Estimates from a network trained on simulations

When Ni2Pd2Al (space group P-3m1) is calculated with ML-DFT-r2SCAN, the elastic tensor component C$_{12}$ is 144 GPa.
When monoclinic Ti$_{4}$Nb$_{3}$SnMo$_{2}$Rh$_{2}$ (space group C2/m, #12) is calculated with ML-DFT-r2SCAN, the elastic tensor component C$_{12}$ is 135 GPa.
When Be7ZnC8O24 (space group F-43m) is calculated with ML-DFT-r2SCAN, the elastic tensor component C$_{12}$ is 59 GPa.
We ran ML-DFT-r2SCAN on La8Ag2Ga (space group C2/m) and found that its elastic tensor component C$_{12}$ is 27 GPa.
We ran ML-DFT-r2SCAN on hexagonal Ca$_{3}$PdGa$_{5}$ (space group P$\bar{6}$2m, #189) and found that its elastic tensor component C$_{12}$ is 37 GPa.
We ran ML-DFT-r2SCAN on SrLa6Ir3Ru (space group I-4m2) and found that its elastic tensor component C$_{12}$ is 35 GPa.
We ran ML-DFT-r2SCAN on tetragonal Pd$_{5}$SnP (space group P4/mmm, #123) and found that its elastic tensor component C$_{12}$ is 163 GPa.
When monoclinic Ca$_{2}$InAl$_{2}$Si$_{3}$O$_{12}$(OH) (space group P2$_{1}$/m, #11) is calculated with ML-r2SCAN+U, the elastic tensor component C$_{12}$ is 82 GPa.
We ran ML-r2SCAN+rVV10 on orthorhombic BaGeSe$_{2}$ (space group Pmc2$_{1}$, #26) and found that its elastic tensor component C$_{12}$ is 29 GPa.
We ran ML-DFT-r2SCAN on YPtGe (space group Pnma) and found that its elastic tensor component C$_{12}$ is 74 GPa.
We ran ML-DFT-r2SCAN on TiTa4B (space group Cmmm) and found that its elastic tensor component C$_{12}$ is 150 GPa.
When orthorhombic BaCdAsCl (space group Ibam, #72) is calculated with ML-DFT-r2SCAN, the elastic tensor component C$_{12}$ is 22 GPa.
We ran ML-DFT-r2SCAN on tetragonal Y$_{2}$Tl$_{2}$Pd$_{5}$Au$_{7}$ (space group P$\bar{4}$m2, #115) and found that its elastic tensor component C$_{12}$ is 100 GPa.
When monoclinic V$_{3}$Mo$_{6}$Cr$_{2}$ (space group C2/m, #12) is calculated with ML-DFT-r2SCAN, the elastic tensor component C$_{12}$ is 130 GPa.
When tetragonal TaPt$_{3}$Cu$_{2}$ (space group P4/mmm, #123) is calculated with ML-DFT-r2SCAN, the elastic tensor component C$_{12}$ is 140 GPa.
We ran ML-DFT-r2SCAN on trigonal Sc$_{2}$Mn$_{3}$In (space group P$\bar{3}$m1, #164) and found that its elastic tensor component C$_{12}$ is 41 GPa.